# Machine-learning estimates for possibly hypothetical materials

* tetragonal Cu2ZnGeS4 (001) grown on cubic HfO2 (110): ML-r2SCAN+rVV10 (remark: this method failed a lab check) interface separation energy 1.01 J m⁻²
* Ni2NbB2 [#36], (010) slab: an ML model of the study of adsorption in HSE06+D4 (starting from r2SCAN's structures) hydrogen adsorption energy E_ads at the HSE06-D4 level -0.87 eV
* AlAuSr [#129]: ML-DFT-r2SCAN shear modulus μ 18.6 GPa
* amorphous SiO2/HfO2 with an oxide layer of 50% Al and 50% La, at 3.6×10¹⁴ cations/cm²: ML-DFT-r2SCAN (remark: a learned potential made the glass; this method failed a lab check; the HfO2 is largely crystalline) shift in threshold voltage -0.351 V
* Ga6LiSi [#36]: ML-DFT-r2SCAN ε∞ (r2SCAN) 18.1
* a-Al7Ni21W72: ML-DFT-r2SCAN (remark: a learned potential made the glass) ΔEf 0.27 eV per atom
* Ag45Ga10Ca6Sr9 [#1]: ML-DFT-r2SCAN Drude plasma energy ħΩ_p 2.95 eV
* MoMnMgLiO4 [#119], (116) slab, from the bulk band edges: ML-DFT-r2SCAN VBM depth below vacuum 3.49 eV
* NiPtO4 [I41md]: ML-r2SCAN+U (remark: without LO-TO splitting) ω_max(Γ) 709 cm^-1
* ZnFe2Sc8 [#44], (010) slab: ML-RPBE RPBE-calculated adsorption energy E_ads for CO -2.75 eV
* PSCl [#12]: ML-DFT-HSE06 estimated band gap Eg 2.49 eV
* Hg4TeS3 [#25]: ML-HSE06+D3 estimated band gap Eg 0.06 eV
* Ni3Fe9Ti2P7 [#174], (12-31) slab: ML-RPBE ΔE_H (RPBE) -0.78 eV
* cubic BaSnO3 (100) grown on hexagonal K3Sb (0001): ML-r2SCAN+rVV10 (remark: this method failed a lab check) interface separation energy 1.34 J m⁻²
* cubic PtAl (100) deposited on tetragonal GeO2 (100): ML-r2SCAN+rVV10 with HSE06 band edges (remark: this method failed a lab check) electron Schottky barrier 0.07 eV
* Y (0001)–BiOCl monolayer interface: ML-r2SCAN+rVV10 unrelaxed work of separation W_sep 4.95 J m⁻²